Every entry in this file is a machine-learned estimate of what the listed functional would return, not a calculated or measured result. Some random noise has been added.

Evaluating the E_b (energy cost of separating the pair) for neutral defects for a Te_Si-O_i pair in Si with ML-predicted HSE06 gives 0.4 eV.
Based on ML-predicted HSE06, the interstitial trapping energy (energy before capture minus energy after, neutral charge states throughout) for a single Mg4V defect in diamond-cubic Ge after capturing Hf at an interstitial site is estimated at 2.1 eV.
The value we adopt for the ML-predicted HSE06 incremental interstitial binding energy of the Pt interstitial added to a dopant-vacancy complex of composition BiV in diamond cubic Si (remark: all defects neutral) is about 3.8 eV.
The ML-predicted r2SCAN value of the best-site segregation energy (interface minus semiconductor interior) for an extra Cr atom between lattice sites at the buried interface of ScGe-covered Ge (001) (remark: an idealized interface) is -1.99 eV.
Applied to an extra Al atom between lattice sites at the interface of YZn on Si (110) (remark: an idealized interface), ML-predicted r2SCAN gives the best-site segregation energy (interface minus semiconductor interior) as -2.2 eV.
With the ML-predicted HSE06 functional, the incremental interstitial binding energy for the vacancy-dopant cluster In4V in Si-I after capturing the Cr interstitial (remark: all defects neutral) works out to 1.5 eV.
The binding energy of the complex (positive means attraction) for neutral defects obtained with ML-predicted HSE06 for the vacancy-Br pair (V(Si)–Br(Si)) in zincblende Si0.5Ge0.5 (chemically ordered alloy) is 2.9 eV.
Density functional theory with ML-predicted HSE06 puts the attachment energy (one extra neutral interstitial joining a neutral cluster, positive if bound) for the complex formed when interstitial Au joins a dopant-vacancy complex of composition Te4V in diamond cubic Si (Fd-3m) at 1.0 eV.
